Approximate values from a learned model for possibly hypothetical materials (not first-principles results)

[an ML model of a dielectric-dependent hybrid + SOC] SrTiO3–NaTaO3 heterointerface, pseudomorphic on K0.5Ag0.5NbO3(001) (remark: this method failed a lab check): CBO (NaTaO3 relative to SrTiO3) = 0.29 eV
[ML-DFT-r2SCAN] cubic Mg3WOF3 (Pm-3m, No. 221): predicted E_gap = 0.00 eV